These calculated values have been blurred a little, so none is exact

According to approximate HSE06, the nearest-neighbour configuration of the V_O defect and Lu at a site normally held by Hf in monoclinic HfO2 (P21/c) has an energy released by the reaction Lu_Hf(-1) + v_O(0) → Lu_Hf–v_O(-1) of -0.05 eV.
According to approximate HSE06, a complex of Al replacing a Si atom and a Fe atom at an interstitial site in silicon has a binding energy (positive if they attract) (Al_Si(-1) + Fe_i(+1) → Al_Si–Fe_i(0)) of 0.5 eV.
At the approximate HSE06 level, the nearest-neighbour pair of substitutional Nb on the Zr site and an extra H atom between lattice sites in monoclinic ZrO2 shows a binding energy (attraction positive) for Nb_Zr(+1) + H_i(+1) → Nb_Zr–H_i(+2) of -0.39 eV.
According to approximate HSE06, O at an interstitial site in the first coordination shell of C at a site normally held by Si in 4H-SiC (remark: C_Si–O_i can rearrange into a lower defect) has a binding energy evaluated at mid-gap of 1.07 eV.
According to approximate HSE06, one F atom in place of a host O atom in the first coordination shell of the O monovacancy in α-Al2O3 has a ε(+2/+1) above the valence band maximum of 3.5 eV.
According to approximate HSE06, the Fe_Ga-Ge_Ga complex in beta-Ga2O3 has a stabilization energy of the pair in Fe_Ga(0) + Ge_Ga(+1) → Fe_Ga–Ge_Ga(+1) of -0.21 eV.
At the approximate HSE06 level, Cd on Ga's site next to interstitial Be in wurtzite GaN (P63mc) shows a binding energy with pair and constituents neutral of 4.19 eV.